Output of a DFT surrogate for possibly hypothetical materials:

| compound | functional | remark | estimated optical gap E_opt from Tauc extrapolation [eV] |
|---|---|---|---|
| S0.5Te0.3Ge0.12Sn0.08 glass | ML-r2SCAN with HSE06's shift | a learned potential made the glass; this method failed a lab check | 0.95 |
| Hf0.69Sc0.16Si0.09K0.06O1.83 glass | ML-r2SCAN with HSE06's shift | a learned potential made the glass; this method failed a lab check | 5.58 |
| amorphous Si54Mg46 oxynitride with 30% N | ML-r2SCAN with HSE06's shift | a learned potential made the glass; this method failed a lab check | 5.07 |
| amorphous Zn45S16Te39 | ML-r2SCAN with HSE06's shift | a learned potential made the glass; this method failed a lab check | 1.49 |
| Hf0.47Si0.3Al0.23O1.89 glass | ML-r2SCAN with HSE06's shift | a learned potential made the glass; this method failed a lab check | 5.88 |
| silicon yttrium aluminum oxynitride glass (Si0.48Y0.26Al0.26O1.399N0.228) | ML-r2SCAN with HSE06's shift | a learned potential made the glass; this method failed a lab check | 5.42 |
| amorphous Ge34Te28Sb38 | ML-r2SCAN with HSE06's shift | a learned potential made the glass; this method failed a lab check | 0.27 |
| aluminum zirconium oxynitride glass (Al0.93Zr0.07O0.514N0.681) | ML-r2SCAN with HSE06's shift | a learned potential made the glass; this method failed a lab check | 3.93 |
| Se0.46As0.24S0.21Ge0.09 glass | ML-r2SCAN with HSE06's shift | a learned potential made the glass; this method failed a lab check | 1.83 |
| Al0.61Ti0.26Ba0.13O1.57 glass | ML-r2SCAN with HSE06's shift | a learned potential made the glass; this method failed a lab check | 4.56 |
| amorphous Sb25Ba36Se39 | ML-r2SCAN with HSE06's shift | a learned potential made the glass; this method failed a lab check | 1.62 |
| amorphous Al48Zr34La18 oxynitride with 40% N | ML-r2SCAN with HSE06's shift | a learned potential made the glass; this method failed a lab check | 3.65 |
| amorphous Si96Hf4 oxynitride with 80% N | ML-r2SCAN with HSE06's shift | a learned potential made the glass; this method failed a lab check | 4.18 |
| amorphous Ti47Ta44Pb9 oxide | ML-r2SCAN with HSE06's shift | a learned potential made the glass; this method failed a lab check | 4.11 |
| Hf0.84B0.16Ox glass | ML-r2SCAN with HSE06's shift | a learned potential made the glass; this method failed a lab check | 5.54 |
| amorphous Ti63Ta37 oxide | ML-r2SCAN with HSE06's shift | a learned potential made the glass; this method failed a lab check | 4.16 |